Surrogate-model predictions

At the ML-HSE06 level, Sr on Si's site next to interstitial Co in diamond cubic Si [Fd-3m] (remark: shallow levels aren't counted) shows an energy of the +1/0 transition above the valence band top of 0.59 eV.

According to surrogate HSE06, Br substituting for O immediately neighbouring one Mg atom in place of a host Hf atom in polar orthorhombic HfO2 (remark: shallow levels aren't counted) has a -1/-3 level relative to the VBM of 5.66 eV.